Machine-learning estimates for possibly hypothetical materials (not calculations).

Calculations on the (10-2) face of Ta3Hf2Rb3P6O28 [P21, No. 4] (from the bulk band edges) with ML-DFT (r2SCAN) yield an ionization energy of 7.73 eV.
Calculations on the (10-17) surface of TlEuBr3 [R-3m] (from the bulk band edges) with ML-hybrid DFT (HSE06) yield an ionization energy of 5.04 eV.
With ML-hybrid DFT (HSE06), we obtain for the (011) surface of BiPS4 [P21/m] (from the bulk band edges) an ionization energy of 6.61 eV.
With ML-hybrid DFT (HSE06), we obtain for the (001) face of SnAg2F8 [C2/m, No. 12] (from the bulk band edges) an ionization energy of 9.89 eV.